Values estimated by a neural network for materials that may not exist (not calculations)

formula  space group  case  functional  result
magnesium strontium germanide (Mg6SrGe2)  P-62m, No. 189  (10-10) slab  ML-RPBE  Ead of H using RPBE -0.37 eV
Ba3C6NF2  R3m  (11-20) surface  ML-RPBE  Ead of N using RPBE 0.56 eV